melt-quenched amorphous Mg–Al–Si–O (23.8 at.% Mg, 11.7 at.% Al, 7.8 at.% Si and 56.8 at.% O) was studied in an ML model of a learned potential, where its dens. equals 2.81 g cm⁻³.
Within an ML model of a learned potential, melt-quenched amorphous GeSiAsTe (atomic ratio Ge:Si:As:Te = 24:8:29:39) is found to have a dens. of 4.95 g cm⁻³.
Within an ML model of a learned potential, melt-quenched amorphous Ta–Si–O–N (21 at.% Ta, 10.8 at.% Si, 55.9 at.% O and 12.3 at.% N) is found to have a dens. of 5.59 g cm⁻³.
Within an ML model of a learned potential, melt-quenched amorphous AlGeSe (atomic ratio Al:Ge:Se = 15:19:66) is found to have a dens. of 3.90 g cm⁻³.
Within an ML model of a learned potential, melt-quenched amorphous SbSe (atomic ratio Sb:Se = 35:65) is found to have a dens. of 5.19 g cm⁻³.
melt-quenched amorphous Si–Mg–O (32.7 at.% Si, 1 at.% Mg and 66.3 at.% O) was studied in an ML model of a learned potential, where its dens. equals 2.19 g cm⁻³.
Within an ML model of a learned potential, amorphous Ge65Y28La7 oxynitride with 9% N is found to have a dens. of 4.43 g cm⁻³.
amorphous Sb23Ga11Al5Se61 was studied in an ML model of a learned potential, where its dens. equals 4.93 g cm⁻³.
Within an ML model of a learned potential, amorphous Al23Sb7Se70 is found to have a dens. of 4.14 g cm⁻³.
amorphous As72Sr17Y11 oxide was studied in an ML model of a learned potential, where its dens. equals 3.97 g cm⁻³.
melt-quenched amorphous GeAsSb (atomic ratio Ge:As:Sb = 19:71:10) was studied in an ML model of a learned potential, where its dens. equals 4.88 g cm⁻³.
amorphous As24Ga16Se49Te11 was studied in an ML model of a learned potential, where its dens. equals 4.63 g cm⁻³.
melt-quenched amorphous Si–Y–O–N (18.8 at.% Si, 18.8 at.% Y, 56.2 at.% O and 6.2 at.% N) was studied in an ML model of a learned potential, where its dens. equals 3.95 g cm⁻³.
melt-quenched amorphous Ge3S7 was studied in an ML model of a learned potential, where its dens. equals 2.33 g cm⁻³.
melt-quenched amorphous GeSiSe (atomic ratio Ge:Si:Se = 18:21:61) was studied in an ML model of a learned potential, where its dens. equals 3.66 g cm⁻³.
Within an ML model of a learned potential, melt-quenched amorphous Ge9Si is found to have a dens. of 4.75 g cm⁻³.
Within an ML model of a learned potential, melt-quenched amorphous GeSiS (atomic ratio Ge:Si:S = 21:22:57) is found to have a dens. of 2.28 g cm⁻³.
Within an ML model of a learned potential, melt-quenched amorphous Si–Sr–O–N (22.6 at.% Si, 19.3 at.% Sr, 45.3 at.% O and 12.8 at.% N) is found to have a dens. of 3.60 g cm⁻³.
Within an ML model of a learned potential, melt-quenched amorphous SiAsSe (atomic ratio Si:As:Se = 15:5:80) is found to have a dens. of 3.64 g cm⁻³.
Within an ML model of a learned potential, melt-quenched amorphous GeAsSbS (atomic ratio Ge:As:Sb:S = 14:17:33:36) is found to have a dens. of 4.44 g cm⁻³.
melt-quenched amorphous SiAsS (atomic ratio Si:As:S = 28:13:59) was studied in an ML model of a learned potential, where its dens. equals 1.96 g cm⁻³.
Within an ML model of a learned potential, melt-quenched amorphous Si–Al–Sr–O (24.5 at.% Si, 8.9 at.% Al, 2.1 at.% Sr and 64.5 at.% O) is found to have a dens. of 2.44 g cm⁻³.
melt-quenched amorphous SbSe (atomic ratio Sb:Se = 46:54) was studied in an ML model of a learned potential, where its dens. equals 5.28 g cm⁻³.
amorphous Sr61Al35Y4 oxide was studied in an ML model of a learned potential, where its dens. equals 3.98 g cm⁻³.
Within an ML model of a learned potential, melt-quenched amorphous GeSbTeS (atomic ratio Ge:Sb:Te:S = 14:21:58:7) is found to have a dens. of 5.54 g cm⁻³.
amorphous Ti53Ta33Y14 oxide was studied in an ML model of a learned potential, where its dens. equals 5.49 g cm⁻³.
amorphous Y55Si22Sc16Al7 oxide was studied in an ML model of a learned potential, where its dens. equals 4.30 g cm⁻³.
amorphous Sb oxynitride with 12% N was studied in an ML model of a learned potential, where its dens. equals 4.93 g cm⁻³.
Within an ML model of a learned potential, melt-quenched amorphous Si–Mg–La–O (24.4 at.% Si, 12 at.% Mg, 1.1 at.% La and 62.5 at.% O) is found to have a dens. of 2.58 g cm⁻³.
Within an ML model of a learned potential, melt-quenched amorphous GaGeAsS (atomic ratio Ga:Ge:As:S = 8:18:23:51) is found to have a dens. of 3.34 g cm⁻³.
Within an ML model of a learned potential, amorphous Al53Ta47 oxynitride with 23% N is found to have a dens. of 5.70 g cm⁻³.
amorphous Ge27Ga10S48Se15 was studied in an ML model of a learned potential, where its dens. equals 3.33 g cm⁻³.